Estimates from a network trained on simulations for real and hypothetical materials (not calculations):

compound & space group & system & functional & remark & result \\
\hline
Ca3YRhO6 & R-3c & - & ML-r²SCAN & - & m$_e$* 5.3 m0 \\
junction between Mg$_{0.375}$Hg$_{0.625}$S and In$_{0.1875}$Al$_{0.75}$Ga$_{0.0625}$P on a (001) GaAs substrate & - & - & ML-HSE06 + SOC & this method failed a lab check & conduction band offset ΔE$_c$ (positive if lower in Hg$_{0.625}$Mg$_{0.375}$S) 0.87 eV \\
YMg5Au6 & P2/m & (001) surface & an ML model of the study of adsorption in HSE06 (starting from r2SCAN+rVV10's structures) & - & S adsorption energy (HSE06) -1.61 eV \\
Re(10$\bar{1}$0)/single-layer ZrSe$_2$ & - & - & ML-r2SCAN+rVV10 with HSE06 band edges & this method failed a lab check & φ$_{Bn}$ 0.43 eV \\